Estimates, from a fitted model

For each compound: ML-estimated enthalpy of formation from the elements [eV/atom]; ML-estimated melting point [kelvin]; ML-estimated room-temperature thermal conductivity [W/(cm K)]; ML-estimated mean atomic volume [Å³]
Zn3P -0.16 783 0.0418 18.0
SmI3O9 -1.1 916 0.0112 15.4
TbS3 -1.6 1419 0.0315 21
Zr2Zn5 -0.38 1373 0.252 16.8
V7P [Pm-3] -0.37 1970 0.111 13.1
Lu4Pd -0.43 1395 0.0489 26
Pd17S15 -0.38 1273 0.075 16.9
Cl6Pb4S -1.1 794 0.00439 27
LaNd2 -0.05 1215 0.098 35
Co5Ge3 -0.20 1326 0.084 12.1
Y2LaIn3Au6 -0.71 1492 0.207 21
In6CoP2O13 -2.0 1598 0.0267 12.5
SrCa(PtO3)2 -1.8 1718 0.0454 12.0
Sn3Mo -0.04 1239 0.0445 22
Eu3Os -0.11 1091 0.0257 33
EuTl2F5 -2.9 967 0.0115 18.7